Learned estimates of DFT results for possibly hypothetical materials (not first-principles results).

We ran ML-r²SCAN+rVV10 with HSE06 band edges on 1L-InSe in contact with Pd (111) (remark: this method failed a lab check) and found that its Ec − EF at the interface is 0.65 eV.

When amorphous La₁₅.₁Si₁₃.₃Zr₇.₅O₆₄.₂ is calculated with ML-r²SCAN+rVV10 (remark: a learned potential made the glass), the Young's modulus is 86 GPa.

We ran ML-HSE06 + spin-orbit coupling on the InGaAs (81.25% In)/GaPSb (43.75% Sb) heterojunction, (001) orientation, at the in-plane lattice constant of InP (remark: this method failed a lab check) and found that its conduction-band edge of the second layer above that of the first layer is 0.81 eV.

We ran ML-r²SCAN on the interface between YZn and CdTe (001) and found that its interface energy is -0.85 J m⁻².

When PrNbO₄ (221̄) on ZnF₂ (101) is calculated with ML-r²SCAN+rVV10 with HSE06 band edges (remark: 4f levels left out), the valence-band edge of the film above that of the substrate is 1.43 eV.

We ran ML-r²SCAN on AlNb on amorphous HfO2 (remark: a learned potential made the glass) and found that its rigid work of separation is 2.15 J m⁻².

When 1L-WSSe (S side down) in contact with Cu (110) is calculated with ML-r²SCAN+rVV10, the unrelaxed W_sep is 1.00 J m⁻².

We ran ML-r²SCAN on a learned potential's paths on Pd migration by the vacancy mechanism in ZnPd6Si6 (space group P6/mmm) (path: the easiest) and found that its migration barrier is 1.23 eV.